Estimates, from a fitted model

Columns: ML-estimated Debye temperature [K]; ML-estimated microhardness [gigapascals]; ML-estimated formation enthalpy [eV/atom]
ZrSiRh: 400, 10, -1.15
TbVCr2Fe4O7: 440, 8.0, -1.94
YbRhGe3: 240, 4.1, -0.65
NdB3: 600, 20, -0.56
Mo4Nd2Co3C3: 360, 8, -0.25
PdC4: 520, 16, 0.29
NbMnS2: 350, 3.8, -1.09
F2: 160, 0.52, -0.22
Ca3Cr2(TeO4)3: 380, 5.6, -2.22
YbRu2Si1.2Ge0.8: 280, 8, -0.75
EuPtC3: 300, 9, -0.27
Rb2As3Rh3: 200, 3.5, -0.60
Sr2Y(CuO2)4: 390, 6.0, -1.97
ErP12Os4: 490, 12, -0.63
PrMnTeP: 230, 2.9, -1.24
CeSiTe3: 170, 2.0, -0.97
NaMn0.2Sn1.8O4: 430, 5.7, -1.98
LaIn2Sn4Rh: 210, 2.6, -0.53
Ba0.75Cu0.25CeO3: 370, 7.5, -3.32
AuBe13: 810, 12, -0.03
K5NiSb2: 180, 1.1, -0.42
Y5Te7 (space group C2/m): 210, 2.2, -1.62
HfTiTe: 250, 3.5, -0.66
Li1.24Al0.98Si0.76Ga0.014 (space group P4/nmm): 500, 3.8, -0.24
TiNi2B2 (space group Cc): 630, 17, -0.64
In5Te8Pd: 160, 1.6, -0.40
TiTl2GeTe5: 130, 1.1, -0.43
ZnGeSb2 (space group I-42d): 260, 4.0, -0.08
LuSi13: 510, 8, -0.06
FeAg2GeSe4: 190, 1.8, -0.29
InSbOs: 260, 5.4, 0.00
ErSnPt: 250, 4.7, -1.11